Machine-learning estimates, not calculations

According to estimated r2SCAN+rVV10, cubic Laves phase LuIr2(111) deposited on cubic YMg(110) has a work of interfacial separation of 3.95 J/m2.